Machine-learning estimates, not calculations

| Compound | Theory | Remark | Work of separation [J/m²] |
|---|---|---|---|
| P213 PdGa(110)/P63/mmc Os(0001) junction | estimated r2SCAN+rVV10 | - | 3.79 |
| P3221 SiO2(10-10)/P42/mnm MgTa2O6(101) junction | estimated r2SCAN+rVV10 | - | 2.33 |
| Pt3Sn(111) on Li2O(111) (antifluorite structure) | estimated r2SCAN+rVV10 | this method failed a lab check: a work of adhesion's change between two substrates | 0.72 |
| P63/m Nb3Te4(10-10)/Pm-3m HoTl(110) junction | estimated r2SCAN+rVV10 | - | 1.67 |
| Pnma PtSi(101)/Cmce P(010) junction | estimated r2SCAN+rVV10 | this method failed a lab check: work of separation | 1 |
| Pm-3m SmRh(110)/Pnma PdGe(101) junction | estimated r2SCAN+rVV10 | - | 2.64 |
| Im-3m Ta(100)/P-4m2 AlInP2(100) [zincblende (110)] junction | estimated r2SCAN+rVV10 | this method failed a lab check: work of separation | 3.45 |
| Fd-3m LaRh2(100)/Fm-3m ScAs(100) junction | estimated r2SCAN+rVV10 | - | 2.44 |
| Cmcm SrSn(111)/Pm-3m FeRh(100) junction | estimated r2SCAN+rVV10 | - | 2.38 |
| Cmcm La3TaO7(110)/I222 Ag2BaSnS4(010) junction | estimated r2SCAN+rVV10 | - | 0.99 |
| orthorhombic perovskite-structured NaTaO3(001)–Ni(111) interface | estimated r2SCAN+rVV10 | this method failed a lab check: a work of adhesion's change between two substrates | 1.24 |
| P63/mcm Zr5Ge3(10-10)/Fd-3m MgAl2O4(110) junction | estimated r2SCAN+rVV10 | this method failed a lab check: work of separation | 2.53 |
| Pm-3m CoAl(110)/I4/mmm Pt2Si(112) junction | estimated r2SCAN+rVV10 | - | 4.22 |
| wolframite-structured MgWO4(−111)–Y(0001) interface | estimated r2SCAN+rVV10 | this method failed a lab check: a work of adhesion's change between two substrates | 2.66 |
| bismite-structured Bi2O3(010)–Cd(0001) interface | estimated r2SCAN+rVV10 | this method failed a lab check: a work of adhesion's change between two substrates | 0.47 |
| Ca(001) on N-ended Ti3AlN(111) (antiperovskite structure) | estimated r2SCAN+rVV10 | this method has passed no lab check, and failed one on pairs that react | 2.03 |